{"formula": "C2/c Ba2ZnO3(001) on F-43m GaAs(111)A, fit 2", "xc": "ML-r²SCAN+rVV10 with HSE06 band edges", "valence band step from GaAs to Ba2ZnO3 [eV]": -2.78}
{"formula": "MgPd2Sc", "sg": "P4/mmm", "xc": "ML-DFT-r2SCAN", "formation energy from the elements [eV per atom]": -0.83}
{"formula": "MgBSb6As15Pt16", "sg": "Cc", "xc": "ML-r²SCAN+rVV10", "bulk modulus B [GPa]": 151}
{"formula": "ZnZrO3", "sg": "R-3", "xc": "ML-DFT-r2SCAN", "modulus of rigidity [GPa]": 47.3}
{"formula": "MoPt2Si3 on ZnTe(001)", "xc": "ML-DFT-r2SCAN", "interfacial energy γ [J/m2]": 0.96}
{"formula": "PtBi–O-terminated diamond(110) interface", "xc": "ML-r²SCAN with HSE06 band edges", "remark": "this method failed a lab check", "Schottky barrier Φn [eV]": 3.49}
{"formula": "a-SiO2/a-HfO2 (oxide layer: 75% Ac + 25% Dy)", "xc": "ML-DFT-r2SCAN", "remark": "a learned potential made the glass; this method failed a lab check; the HfO2 is largely crystalline", "Vth shift [V]": -0.550}
{"formula": "La3Hf3Zr2Cu3Pt", "sg": "Cmm2", "xc": "ML-DFT-r2SCAN", "bulk modulus B [GPa]": 79}